Surrogate-model predictions for materials that may not exist (not first-principles results).

We ran ML-r2SCAN+rVV10 shifted to the HSE06 gap on Rb₂ThTe₃ (C2/m, #12) and found that its ν_d is 6.8.
We ran ML-r2SCAN+rVV10 shifted to the HSE06 gap on C₁₇H₁₇N₃O₄ (P1, #1) and found that its ν_d is 14.6.
When InBH₄ (Cmcm, #63) is calculated with ML-r2SCAN shifted to the HSE06 gap, the ν_d is 12.4.
We ran ML-r2SCAN shifted to the HSE06 gap on wakefieldite (YVO₄) and found that its ν_d is 27.9.